Estimated by a model fitted to DFT

* hexagonal Re (10-10) on top of orthorhombic Ca2Ge (100): ML-predicted r²SCAN+rVV10 (remark: this method failed a lab check: work of separation) work of interfacial separation 1.86 J/m²
* Ce(111) on Ta-ended TaN(0001) (ε-TaN structure): ML-predicted r²SCAN+rVV10 (remark: this method has passed no lab check, and failed one on pairs that react) work of separation (WoS) 3.99 J/m²
* cubic NdPdBi (110) on top of cubic Ge (110): ML-predicted r²SCAN+rVV10 work of interfacial separation 1.7 J/m²
* rhombohedral HgIn (01-12) on top of hexagonal LaCu2 (10-10): ML-predicted r²SCAN+rVV10 work of interfacial separation 2.05 J/m²